Predictions of a model fitted to DFT for possibly hypothetical materials (not first-principles results).

formula & functional & remark & conduction offset (film less substrate) [eV] \\
\hline
P42/mnm Bi2MgO6(100) on R-3m BaNiF6(10-10) & ML-r2SCAN+rVV10 with HSE06 band edges & - & -1.28 \\
Fm-3m LiF(100) on I4/m Ga2Te5(100) & ML-r2SCAN+rVV10 with HSE06 band edges & - & 5.98 \\
hexagonal LaSeF(10-14) on top of orthorhombic LaOS(201) & ML-r2SCAN+rVV10 with HSE06 band edges & - & -0.64 \\
trigonal SrMg$_{2}$Sb$_{2}$(0001) on top of orthorhombic InS(100) & ML-r2SCAN+rVV10 with HSE06 band edges & - & 1.29 \\
tetragonal NaMgAs(101) on top of cubic BaO(100), lattice match 2 & ML-r2SCAN+rVV10 with HSE06 band edges & - & 0.32 \\
monoclinic ScNbO$_{4}$(010) on top of monoclinic Pb$_{2}$O$_{3}$(100) & ML-r2SCAN+rVV10 with HSE06 band edges & - & 2.09 \\
hexagonal MoS$_{2}$(0001) on top of cubic Ge(111) & ML-r2SCAN+rVV10 with HSE06 band edges & - & 0.13 \\
orthorhombic ScAlN$_{2}$(110) [wurtzite (10-10)] on top of trigonal AlPO$_{4}$(10-10) & ML-r2SCAN+rVV10 with HSE06 band edges & - & 0.21 \\
cubic SrCl$_{2}$(111) on top of orthorhombic Bi$_{2}$TeO$_{5}$(100) & ML-r2SCAN+rVV10 with HSE06 band edges & - & 2.44 \\
eulytine-type Bi$_{4}$Ge$_{3}$O$_{12}$(110) on top of cubic PbS(110), lattice match 3 & ML-r2SCAN+rVV10 with HSE06 band edges & - & 1.70 \\
Fm-3m KBr(100) on Amm2 KNbO3(010) & ML-r2SCAN+rVV10 with HSE06 band edges & - & 2.73 \\
cubic BaS(100) on top of monoclinic Lu$_{2}$SiO$_{5}$(10-1) & ML-r2SCAN+rVV10 with HSE06 band edges & - & -1.33 \\
hexagonal GdInO$_{3}$(11-20) on top of tetragonal CuGaS$_{2}$(110), lattice match 3 & ML-r2SCAN+rVV10 with HSE06 band edges & 4f levels left out & -0.70 \\
P63mc CdS(11-20) on P61 In2Se3(10-10) & ML-r2SCAN+rVV10 with HSE06 band edges & - & -0.15 \\
Pa-3 MgTe2(100) on F-43m BP(111)B, fit 2 & ML-r2SCAN+rVV10 with HSE06 band edges & - & -0.13 \\
Fm-3m BaO(100) on Pa-3 PtP2(110) & ML-r2SCAN+rVV10 with HSE06 band edges & - & 0.48 \\
Pm-3m CsCl(110) on P42/mnm TiO2(110) & ML-r2SCAN+rVV10 with HSE06 band edges & - & 3.35 \\
tetragonal InGaP$_{2}$(100) [zincblende (110)] on top of hexagonal MoTe$_{2}$(0001) & ML-r2SCAN+rVV10 with HSE06 band edges & - & 0.38 \\
cubic InP(110) on top of tetragonal MgH$_{2}$(110) & ML-r2SCAN+rVV10 with HSE06 band edges & - & -1.29 \\
tetragonal CaHI(001) on top of cubic BeS(110) & ML-r2SCAN+rVV10 with HSE06 band edges & - & 0.44 \\
R-3m KDyS2(0001) on R-3m Ge4As2Te7(0001) & ML-r2SCAN+rVV10 with HSE06 band edges & 4f levels left out & 2.98 \\
cubic ScN(100) on top of cubic NaBr(100) & ML-r2SCAN+rVV10 with HSE06 band edges & - & -1.58 \\
orthorhombic CaCl$_{2}$(010) on top of rhombohedral RbTmS$_{2}$(0001) & ML-r2SCAN+rVV10 with HSE06 band edges & 4f levels left out & -2.13 \\
rhombohedral Bi$_{2}$Se$_{3}$(0001) on top of wurtzite-kesterite Ag$_{2}$ZnSiS$_{4}$(010) & ML-r2SCAN+rVV10 with HSE06 band edges & - & -2.24 \\
NaCl-type NaI(100) on top of cubic SrZrO$_{3}$(100) & ML-r2SCAN+rVV10 with HSE06 band edges & - & 0.72 \\
rhombohedral NaInSe$_{2}$(10-14) on top of cubic RbBr(100) & ML-r2SCAN+rVV10 with HSE06 band edges & - & -2.12 \\
tetragonal TbPO$_{4}$(110) on top of NaCl-type TbN(100) & ML-r2SCAN+rVV10 with HSE06 band edges & 4f levels left out & 2.82 \\
cubic MgSe$_{2}$(100) on top of hexagonal Na$_{3}$P(0001) & ML-r2SCAN+rVV10 with HSE06 band edges & - & 0.39 \\
cubic BaZrO$_{3}$(100) on top of monoclinic AlGa$_{3}$N$_{4}$(010) [wurtzite (11-20)] & ML-r2SCAN+rVV10 with HSE06 band edges & - & -0.17 \\
cuprite Cu$_{2}$O(111) on top of orthorhombic CaCl$_{2}$(110), lattice match 2 & ML-r2SCAN+rVV10 with HSE06 band edges & - & -2.15 \\
α-CaF$_{2}$(111) on top of monoclinic LuNbO$_{4}$(22-1), lattice match 2 & ML-r2SCAN+rVV10 with HSE06 band edges & - & 1.93 \\
P63/mmc CuAlO2(10-10) on I-42d SiO2(110) & ML-r2SCAN+rVV10 with HSE06 band edges & - & -1.10 \\